Rb3VO3S (space group P21/m), S on O's site; ML-r²SCAN with HSE06 band edges (remark: further charges may be stable); ε(+/0) − E_v: 0.66 eV
Cu2Al2Te3S (space group C2), Mg-for-Cu substitution (Mg_{Cu}); ML-r²SCAN+rVV10 with HSE06 band edges (remark: further charges may be stable); ε(+/0) − E_v: 1.94 eV
ordered Ga0.2In0.8P (space group Imm2), In self-interstitial (In_{i}); ML-r²SCAN with HSE06 band edges (remark: further charges may be stable); ε(+/0) − E_v: 1.52 eV
Cu2MgSiTe2S2 (space group Fmm2), Si vacancy; ML-HSE06 (remark: further charges may be stable); ε(+/0) − E_v: 0.32 eV